Estimated by a model fitted to DFT

cubic NdMg2(111) on top of rhombohedral Mo3Te4(10-11) was studied in estimated r2SCAN+rVV10, where its work of separation per unit area equals 2 J/m².

orthorhombic FeAl6(100) on top of titanium disilicide (010) [Cmcm] was studied in estimated r2SCAN+rVV10, where its work of separation per unit area equals 2.86 J/m².

Within estimated r2SCAN+rVV10, hexagonal zirconium monotelluride (10-10) on top of hexagonal magnesium(0001) is found to have a work of separation per unit area of 0.63 J/m².

Within estimated r2SCAN+rVV10, tetragonal ditantalum boride (211) on top of tetragonal Ta2Ni(110) is found to have a work of separation per unit area of 5.41 J/m².

Within estimated r2SCAN+rVV10, tetragonal indium(110) on top of orthorhombic Ag3PSe4(010) (remark: this method failed a lab check: work of separation) is found to have a work of separation per unit area of 0.6 J/m².

Within estimated r2SCAN+rVV10, rhombohedral strontium nitride bromide (0001) on top of cubic lithium fluoride (100) is found to have a work of separation per unit area of 0.14 J/m².

orthorhombic calcium zirconate (100) on top of cubic germanium(110) was studied in estimated r2SCAN+rVV10, where its work of separation per unit area equals 1.39 J/m².

cubic Ti3InN(111) on top of cubic aluminum(111) was studied in estimated r2SCAN+rVV10, where its work of separation per unit area equals 2.95 J/m².

P63/mmc Ru(10-11) on Fd-3m C(111) was studied in estimated r2SCAN+rVV10 (remark: this method failed a lab check: work of separation), where its work of separation per unit area equals 5.64 J/m².

hexagonal PtSn(10-10) on top of cubic ceria(111) was studied in estimated r2SCAN+rVV10 (remark: this method failed a lab check: work of separation), where its work of separation per unit area equals 0.88 J/m².

Within estimated r2SCAN+rVV10, orthorhombic ditungsten carbide (010) on top of cubic ErMg(111) is found to have a work of separation per unit area of 4.11 J/m².

Within estimated r2SCAN+rVV10, cubic lithium(100) on top of rhombohedral PdCoO2(01-15) is found to have a work of separation per unit area of 3.67 J/m².